Rough figures, taken from calculations and perturbed at random

We ran approximate HSE06 on Zr replacing a Hf atom paired with Zr in place of one Hf atom in polar orthorhombic HfO2 and found that its neutral binding energy is 0.07 eV.